Approximate values: calculated results with some random noise added.

The approximate r²SCAN functional places the ε(0/−1) − Ev for the (As(C)–O(C)) defect complex in cubic diamond (carbon) (remark: As_C–O_C(0) has rearranged away from the named sites; As_C–O_C(-1) is lower with its parts further apart) at 3.21 eV.
The approximate r2SCAN+rVV10 with HSE06 band edges prediction for the VBM of the film relative to the substrate of F-43m GaAs(110) on P42/mnm SnO2(100) is about 3.52 eV.
Applied to MoTe2 monolayer in contact with CuZn(110), approximate r2SCAN+rVV10 gives the unrelaxed W_sep as 0.27 J/m2.
When interstitial Cu (Cu(i)) diffusion in CdTe (cadmium telluride) (1+ charge state) is treated with approximate r²SCAN, the energy barrier for three-dimensional migration is 0.6 eV.
If you need the hole injection barrier for a V3Si/Si(111) stack, with Ga segregation (remark: this method failed its lab check), approximate r2SCAN with HSE06 band edges gives 0.82 eV.
For reference, the approximate r2SCAN with hybrid band edges conduction band offset (insulator minus the semiconductor) for B0.6P0.4O1.9 on WSe2 monolayer (remark: a learned potential made the glass; this method failed its lab check) is about 2.59 eV.
